Every entry in this file is a machine-learned estimate of what the listed functional would return, not a calculated or measured result. Some random noise has been added.

The complex binding energy (sum of the two neutral formation energies minus that of the neutral pair) for a pair of adjacent defects in InP (F-43m) comprising a vacancy on the In sublattice and an interstitial Cl atom, according to surrogate HSE06, is 2.0 eV.
Applied to BeO (P63mc) with the Co-on-Be substitution sitting right next to a single Be vacancy, surrogate HSE06 gives the binding energy (neutral pair relative to its separate neutral parts, positive if bound) as 7.6 eV.
For the neutral complex binding energy for GaP with Si substituting for P sitting right next to a vacancy on the P sublattice, the surrogate HSE06 value is about 1.8 eV.
At the surrogate HSE06 level, the neutral-pair binding energy for Ru occupying one B site with the F_N substitutional defect as its nearest neighbour in BN (F-43m) is about 0.53 eV.
As for a pair of adjacent defects in polar orthorhombic HfO2 comprising an extra C atom between lattice sites and the Mn_i defect, the complex binding energy (sum of the two neutral formation energies minus that of the neutral pair) with surrogate HSE06 comes out at 4.18 eV.
If surrogate HSE06 is used for a single O interstitial with an interstitial F atom as its nearest neighbour in hafnon, HfSiO4, the resulting binding energy (drop in energy from two distant neutral defects to one neutral pair) is 1.0 eV.
This section concerns the F-on-S substitution and substitutional Cl on the S site in adjacent positions in the WS2 (P63/mmc) lattice, whose binding energy (drop in energy from two distant neutral defects to one neutral pair) in surrogate HSE06 is 0.47 eV.
Estimated binding energy for a single H atom replacing O and one Ru atom in an interstitial position in adjacent positions in the In2O3 lattice (remark: all defects neutral) (surrogate HSE06): 1.38 eV.
[surrogate HSE06] The defect-pair binding energy (all species neutral, positive for attraction) for Se at a site normally held by As next to interstitial Al in BAs (F-43m) is 0.1 eV.
